Estimated by a model fitted to DFT

| formula | system | method | binding energy E_b for Fermi energy at mid-gap (positive = bound) [eV] |
|---|---|---|---|
| GaN | complex formed by Cl at an interstitial site and Li at the Ga position (Clᵢ–Li_Ga) | ML-HSE | 2.43 |